Formula  Symmetry  System  Method  Remark  Result
interface between Na(110) and Y₂O₃(110) (bixbyite structure)  -  -  ML-r²SCAN+rVV10 with HSE06 band edges  -  n-type barrier height 1.39 eV
antifluorite Na₂Te(111)/cubic Li₂Se(111) heterojunction  -  -  ML-r²SCAN+rVV10 with HSE06 band edges  -  valence band offset (film relative to the substrate) 0.34 eV
amorphous In59La29Ga12 oxide  -  -  ML-r²SCAN+rVV10  a learned potential made the glass  energy of formation ΔEf -2.37 eV per atom
scandium disilicate  Fd-3m  (211)-oriented surface  ML-r²SCAN+rVV10  -  E_vac − E_VBM 6.58 eV
P-62m Pt2Ge(10-11) on Pnma CaZrO3(001)  -  -  ML-r²SCAN+rVV10  this method failed a lab check  interfacial work of separation 1.41 J/m²
B3 magnesium sulfide  -  Cu substituting for Mg (Cu_Mg)  ML-HSE06  further charges may be stable  (0/-) thermodynamic transition level above the valence band edge 1.87 eV
Mo₄SiAs  P4/mcc  -  ML-r2SCAN  -  plasma frequency ωp 4.28 eV
cubic MgRh₂O₄(100) grown on ε-ZnO₂H₂(001)  -  -  ML-r²SCAN+rVV10  this method failed a lab check  interfacial work of separation 2.43 J/m²
Sr₂Cu₆P₅  P3  -  ML-r2SCAN  -  shear modulus G 44.8 GPa
TeGeAlNbOx glass (Te:Ge:Al:Nb = 57:24:12:7)  -  -  ML-r²SCAN+rVV10  a learned potential made the glass  energy of formation ΔEf -1.59 eV per atom
MnMgGe2O6  C2/c  O vacancy, in the growth that favours it most  ML-r²SCAN with HSE06 band edges  further charges may be stable  ΔHf (EF = E_VBM + Eg/2) 1.17 eV
Ca₆STe₂F₆  P6₃/mmc  -  ML-r2SCAN  -  shear modulus G 36.4 GPa
BiRuO₄  Pna2₁  -  ML-r²SCAN+rVV10  -  predicted energy band gap 0.49 eV
LuNbO4  I41/a  -  ML-GW (G0W0 from r²SCAN)  -  predicted energy band gap 5.90 eV
Al₂GeO₅  Pnma  (210)-oriented surface  ML-r2SCAN  -  E_vac − E_VBM 7.76 eV
SrCaNiWO₆  Pc  -  ML-r²SCAN+U  without LO-TO splitting  top zone-centre optical mode 843 cm⁻¹
Sr₃Ca₃CoN₅  P6₃mc  evaluated at temperature T = 300 K  ML-r2SCAN  -  isotopically pure κph 3.3 W m-1 K-1
Ca₃NiCr₃Sn₂  P-62m  -  ML-r2SCAN  -  shear modulus G 34.0 GPa
Sc₂Mn₃Sb₃O₁₄  P1  -  ML-r²SCAN+U  -  CBM effective mass 3.7 mₑ
MoSi₂(110)/MoSSe monolayer (S side down) contact  -  -  ML-r²SCAN+rVV10  -  unrelaxed work of adhesion 1.01 J/m²
Ti2FeGe  P4/mmm  -  ML-r2SCAN  -  shear modulus G 65 GPa
InRhF₆  R-3  Zn substituting for In (Zn_In)  ML-r²SCAN with HSE06 band edges  further charges may be stable  (0/-) thermodynamic transition level above the valence band edge 1.80 eV
amorphous Si49Ca29Mg22 oxide  -  -  ML-r²SCAN+rVV10  a learned potential made the glass  energy of formation ΔEf -3.13 eV per atom
P4/mmm Sr2Nb5O9(001) on Pnnm InS(100)  -  -  ML-r²SCAN+rVV10  this method failed a lab check  interfacial work of separation 1.04 J/m²
Cs₃RbNb₄Cl₆F₁₈  F-43m  -  ML-r²SCAN+rVV10  -  predicted energy band gap 3.87 eV
Rb₂NpPuTe₄  P2/m  -  ML-r²SCAN+rVV10  -  predicted energy band gap 0.48 eV
amorphous Al2Si2O7 on GaSb  -  -  ML-r²SCAN with hybrid band edges  a learned potential made the glass; this method failed a lab check  conduction band offset (insulator relative to the semiconductor) 3.37 eV
TaOsTe₄  P1  -  ML-r2SCAN  -  room-temperature resistivity 154 μΩ cm
Ti₄GaAl₇  Pmm2  -  ML-r2SCAN  -  K0 118 GPa
Ca₃ZrMnTc₃B₁₆  Pm  -  ML-r2SCAN  -  K0 206 GPa
KRbLiFeF₆  P2/m  -  ML-r²SCAN+U  -  E_f -2.96 eV per atom
CoSi₂(111)/phosphorene monolayer contact  -  -  ML-r²SCAN+rVV10 with HSE06 band edges  this method failed a lab check  n-type barrier height 0.56 eV